## Y6NiPt5 (Cmmm)
ML-r²SCAN results
average sound speed v<sub>avg</sub>: 2.14 km s⁻¹